ML estimates for known or invented materials:

(100)-oriented La2O4Sr surface (No. 62) by ML-r²SCAN → VBM depth below vacuum 4.0 eV
(1-10)-oriented Ba4Ca4O16SiTi3 surface (No. 2) by ML-r²SCAN → VBM depth below vacuum 4.6 eV
(0001)-oriented Ba3O9WY2 surface (No. 164) by ML-r²SCAN → VBM depth below vacuum 3.5 eV
(0001)-oriented Bi2O6SnTl2 surface (No. 147) by ML-r²SCAN → VBM depth below vacuum 5.1 eV